Estimates, from a fitted model

# ML-estimated bandgap [eV]; ML-estimated linear thermal expansion coefficient [10⁻⁶/K]
Hf0.4SbOs0.6Se: 0.44 8.7
Ag9BiSe6: 0.64 19.9
monoclinic CoGe3As3 (P21): 0.53 11.9
ZnSn0.01Si0.99As2: 1.8 6.5
InRbGeSe4: 2.3 18.6
monoclinic Zn3P1.9V0.1O6 (P21/c): 3.5 9.7
In5NaSe8: 1.8 13.9
RbTi2SbTe8Ag4: 0.56 20.1
tetragonal SbPbSO2 (I4/mmm): 1.8 15.3
BaGd0.9Er0.1CuSe3: 1.9 14.7
Ba3V2Ru4O16: 0.9 9.6
tetragonal AgBO2 (I-42d): 3.2 10.4
Na0.01Bi0.99MnO3: 0.9 11.9
FeKI3: 2.5 29.0
cubic O0.25C0.75 (Fd-3m): 2.7 15.0
C3H6As4S0.3O2.7: 2.7 26.4
Zn0.05Cd0.95SiAs2: 1.6 5.8
SrTeMo2O9: 3.1 12.6
Cs3Bi0.69Sb1.31Br9: 2.4 34.2
MgSnSb0.4P1.6: 1.6 5.0
V2Rb3SbSe11: 1.2 26.2
DyBrO4: 4.7 23.5
Cd0.04In0.93Te0.07As0.96: 0.57 5.3
Ga8Mg4Ge15: 0.52 13.5
Nb2Sr3Na6O11: 4.0 17.2
CrIr2Br2O11: 1.3 20.4
B1.3Sm0.7S3 (P-421c): 2.7 11.6
CuTiGd2O6: 2.0 9.4
Cs2Ga2Se9W: 1.6 22.2
tetragonal Na3MoCl0.97Br0.03O4 (P4/nmm): 4.7 25.2
CuSe1.85S0.15O5: 3.0 16.8
CsScO2: 4.9 13.3